Estimates for ideal, clean interfaces

| Crystal | Method | Remark | Work of separation per unit area [J m⁻²] |
|---|---|---|---|
| ScB12(110) deposited on cubic GeTe(110) | ML-estimated r2SCAN+rVV10 | this method failed a lab check: work of separation | 1.95 |
| MoP(10-11) deposited on Th(110) | ML-estimated r2SCAN+rVV10 | - | 3.14 |
| TaTe4(100) deposited on Sr2Nb5O9(001) | ML-estimated r2SCAN+rVV10 | - | 1.11 |
| PbClF(001) deposited on Te(10-10) | ML-estimated r2SCAN+rVV10 | - | 0.22 |